None of the values below was calculated or measured; each is a machine-learned estimate of what the named method would yield. Some random noise has been added.

Method: ML-predicted r2SCAN; property: segregation energy (dopant energy at the best interface site minus that inside the semiconductor); structure: interstitial C in the interfacial region of Nb5Si3/Ge(001) (remark: an idealized interface); value: -3.5 eV.
ML-predicted r2SCAN segregation energy per atom (most stable interface position minus a position inside the semiconductor) for the Sb-on-Si substitution at the Os/Si(001) interface (remark: an idealized interface): -1.30 eV.
The ML-predicted r2SCAN prediction for the bulk-to-interface segregation energy of Te on a host lattice site at the interface that Ge(001) forms with Ti2AlC (MAX phase) (remark: an idealized interface) is about -2.6 eV.
The short answer is that the ML-predicted r2SCAN segregation energy per dopant atom for the Ag interstitial at the interface of Lu3Si5 on Si(111) (remark: an idealized interface) is -2.1 eV.
The ML-predicted r2SCAN result for the interface segregation energy (lowest-energy interface site minus semiconductor bulk site) of S on a host lattice site where TiNi2Ga (relaxed from COD 1522461) meets Si(001) (remark: an idealized interface) is -1.47 eV.
Turning to an extra B atom between lattice sites at an interface site in the ScNi2Ga/Ge(001) stack (remark: an idealized interface), the ML-predicted r2SCAN segregation energy amounts to about -2.89 eV.
